The (51-2) surface plane of Rb2Sc2ZrS6 (C2/m, no. 12) was studied in ML-RPBE, where its E_ads(S) from RPBE equals 0.34 eV.
Within ML-r²SCAN+U, Li6CoO4 (P42/nmc) (remark: without LO-TO splitting) is found to have a highest-frequency Γ mode without LO–TO splitting of 685 cm-1.
Within ML-r²SCAN+rVV10, InAsTe3 (R-3, no. 148) is found to have a hole effective mass of 0.64 m_0.
Ni6Cu5As (Immm, no. 71) was studied in ML-r²SCAN, where its plasma frequency equals 4.31 eV.
Within ML-r²SCAN with HSE06 band edges, Rb at the Sr position in SrTiSiO5 (C2/c, no. 15) (in the growth that favours it most) (remark: further charges may be stable) is found to have a ΔHf (EF = E_VBM + Eg/2) of 1.05 eV.
Within ML-r²SCAN+rVV10, P63/mcm Hf5Al3N(10-10) on Pm-3m KZnF3(100) (remark: this method failed a lab check) is found to have an interfacial work of separation of 1.77 J m-2.
Within ML-r²SCAN, IrAuZn2 (Cmmm, no. 65) is found to have a plasma frequency of 6.26 eV.
Within ML-r²SCAN+rVV10 with HSE06 band edges, cubic carbon (100)/cubic cadmium selenide (100) is found to have a VBO (C − CdSe) of -0.35 eV.
Sr2BeO3 (C2/c, no. 15) was studied in ML-HSE06, where its estimated E_gap equals 5.49 eV.
Ca3DyZn4NiAu2 (Cmmm) was studied in ML-r²SCAN, where its B0 equals 60 GPa.
C9H15N9OZn (Cc, no. 9) was studied in ML-r²SCAN+rVV10 (remark: without LO-TO splitting), where its highest-frequency Γ mode without LO–TO splitting equals 3366 cm-1.
non-crystalline Fe–Zr–Y (69 at.% Fe, 16 at.% Zr and 15 at.% Y) was studied in ML-r²SCAN (remark: a learned potential made the glass), where its formation energy per atom (E_form) equals 0.09 eV/atom.
Within ML-r²SCAN with HSE06 band edges, the lanthanum hexaboride/diamond (100) metal-semiconductor junction (remark: this method failed a lab check) is found to have an electron Schottky barrier of 4.50 eV.
A neutral O vacancy in Hf3SnO2(AsO4)4 (C2/m) (O-rich) was studied in ML-r²SCAN, where its ΔEf equals 2.12 eV.
LaYSnAu2 (P-1, no. 2) was studied in ML-r²SCAN, where its ΔEf equals -0.91 eV/atom.
Within ML-r²SCAN, a-HfO2 with a crystalline Nb3Mo metal gate, with 7 interfacial O atoms per nm² (remark: a learned potential made the glass) is found to have a work of separation with slabs frozen at the interface geometry of 3.01 J m-2.